# Surrogate-model predictions (not first-principles results)

amorphous As oxynitride with 28% N was studied in an ML model of a learned potential, where its density equals 3.96 g/cm³.
melt-quenched amorphous Si18Se11S71 was studied in an ML model of a learned potential, where its density equals 1.99 g/cm³.
Within an ML model of a learned potential, melt-quenched amorphous Ga11Sb18Te50Se21 is found to have a density of 5.57 g/cm³.
Within an ML model of a learned potential, melt-quenched amorphous Ga0.65Ti0.35O0.927N0.499 is found to have a density of 4.54 g/cm³.